# Values estimated by a neural network for known or invented materials

ML-HSE06 gives AsGe2Ni6 (P-62m) an estimated bandgap of 0.0 eV. ML-r2SCAN with HSE06 band edges predicts that interstitial Cu in SrCaSc2O5 (Cmcm) (remark: further charges may be stable) has a (+1/0) defect level above the top of the valence band of 4.1 eV.